# Output of a DFT surrogate for known or invented materials (not calculations)

ML-r2SCAN+rVV10 and r2SCAN run on Sr4Ca2Si3Te8Se4 (P-31m) finished: elastic constant (C12) = 20 GPa
ML-DFT (r2SCAN) run on SrCd2O3 (Immm) finished: vibrational free energy (50 K) = 41.5 meV/atom
ML-r2SCAN+rVV10 run on ScSr3P3 (Pnma) finished: electron density of states mass = 1.74 m_e
ML-DFT (r2SCAN) run on Rh4Mg2Ca3 (C2/m) finished: density = 5.21 g/cm³
ML-r2SCAN+rVV10 run on Ti6HfO14 (R-3) finished: cohesive energy = 7.07 eV/atom
ML-DFT (r2SCAN) run on O2Pd3CuSn4 (P-4m2) finished: interband ε2 (1 eV) = 26.1
ML-hybrid DFT (HSE06) run on K3PaH6 (P21/c) finished: predicted least direct gap = 1.34 eV
ML-r2SCAN+rVV10 shifted to the HSE06 gap run on K2TiBr6 (Fm-3m) finished: efficiency of an ideal solar cell 0.5 μm thick by direct absorption = 7.5 %